Estimated by a model fitted to DFT

formula  theory  remark  work of separation [J/m²]
Pd3B(001) grown on HoTl(100)  ML-r2SCAN+rVV10  -  3.63
Fm-3m ThN(100) on I41/amd YSi2(001)  ML-r2SCAN+rVV10  -  2.1
LaRh2(111) grown on SnSe(100) (Pnma)  ML-r2SCAN+rVV10  this method failed a lab check: work of separation  2.22
Nb3Te(110) grown on CaAg(010)  ML-r2SCAN+rVV10  -  1.96
Cu(001) on C(0001) (graphite structure)  ML-r2SCAN+rVV10  this method failed its lab check  0.46
Be(10-11) grown on NdPO4(010)  ML-r2SCAN+rVV10  this method failed a lab check: work of separation  0.73
BiF3(100) grown on Ar(111)  ML-r2SCAN+rVV10  -  0.18
Ti2InN(0001) grown on Cu3TaSe4(110)  ML-r2SCAN+rVV10  this method failed a lab check: work of separation  2.01
TlBiS2(10-14) grown on MoO3(100)  ML-r2SCAN+rVV10  -  0.39
PrMg(100) grown on HfW2(100)  ML-r2SCAN+rVV10  -  3.57
Fm-3m TiN(100) on Fd-3m LaPt2(100)  ML-r2SCAN+rVV10  -  1.76
SrHg(100) grown on KO(111)  ML-r2SCAN+rVV10  this method failed a lab check: work of separation  0.42